compound	symmetry	functional	universal elastic anisotropy (AU)
monoclinic Cs2U2O7	No. 14	ML-r²SCAN	1.5
hexagonal LaCoIn	No. 189	ML-r²SCAN	0.6
Gd2TaNbO8	P-1	ML-r²SCAN	0.5
monoclinic YTi5B4	No. 12	ML-r²SCAN	0.6
hexagonal Cs2Ni3Te2S2	No. 174	ML-r²SCAN	1.3
orthorhombic HfAg2TeSe2	No. 64	ML-r²SCAN	1.1
tetragonal V5Cr2Si	No. 140	ML-r²SCAN	0.07
tetragonal Ba5Y8Zn4O21	No. 87	ML-r²SCAN	0.23
orthorhombic Sr4Ga3Si	No. 25	ML-r²SCAN	0.4
Pb2C2O4	P21/c	ML-r²SCAN	2.4
monoclinic Sc6Bi5Sb	No. 12	ML-r2SCAN+rVV10	1.0
monoclinic Cs8AgAu2	No. 12	ML-r²SCAN	1.3
rhombohedral Ba3PdAu3	No. 166	ML-r²SCAN	0.3
monoclinic Rh8Sn	No. 10	ML-r²SCAN	0.27
triclinic ordered CaPdRh6I11.5Br0.5	No. 2	ML-r2SCAN+rVV10	0.9
hexagonal Al6(LuO3)5F3	No. 176	ML-r²SCAN	0.07
trigonal Mg3Ta2O8	No. 164	ML-r²SCAN	0.7
orthorhombic Mg3ZrTi4Sn3MoN12	No. 44	ML-r²SCAN	0.6
monoclinic Ag2TiS3	No. 12	ML-r²SCAN	5
tetragonal Y9Ni6Sn12MoRh13	No. 89	ML-r²SCAN	0.18
rhombohedral Pr2Ni3Ge	No. 166	ML-r²SCAN	0.9
rhombohedral Mg3In2O6	No. 146	ML-r2SCAN+rVV10	0.16
tetragonal SiIr4AuIn2	No. 123	ML-r²SCAN	1.0
rhombohedral Ba3PuMg2In9Ga6	No. 160	ML-r²SCAN	0.3
orthorhombic BaVSeS2	No. 38	ML-r²SCAN	1.3
rhombohedral TiInFe10Co6Pt	No. 146	ML-r²SCAN	0.7
cubic SrCa2Ga5Au7	No. 204	ML-r²SCAN	0.3
hexagonal CaSiZn4	No. 191	ML-r²SCAN	1.7
orthorhombic YCoAl4	No. 51	ML-r²SCAN	0.28
Ra2NbN3	C2/c	ML-r²SCAN	0.6
hexagonal Ba3(BO3)As	No. 194	ML-r²SCAN	0.20
cubic La4PdFe12	No. 229	ML-r²SCAN	0.24